crystal & method & remark & dielectric constant κ (static) \\
\hline
amorphous Ti77Bi23 oxynitride with 47% N & ML-DFT-r2SCAN & a learned potential made the glass & 36 \\
glassy Zr0.6P0.4O2.2 & ML-DFT-r2SCAN & a learned potential made the glass & 13 \\